Q: What does ML-HSE06 + spin-orbit coupling give for the In0.1875Al0.8125As0.3125P0.5Sb0.1875/SiGe (Ge fraction 0.75) interface grown on Ge(110) (remark: this method failed a lab check)?
A: The hole barrier from the first layer into the second is -0.71 eV.

Task: estimate the ML-r²SCAN result for Nb2Fe3Co(21-30) surface (P63/mmc).
Answer: work function 4.08 eV

Task: estimate the ML-r2SCAN+rVV10 result for PtGe2Se6 (C2/m).
Answer: mean lattice thermal conductivity with one isotope of each element at 300 K by the Boltzmann equation in r2SCAN 12.8 W/(m K)

Q: What does ML-HSE give for nickel replacing gallium in Ga2O3 (C2/m) (remark: further charges may be stable)?
A: The transition level above valence band (0/-1) is 1.66 eV.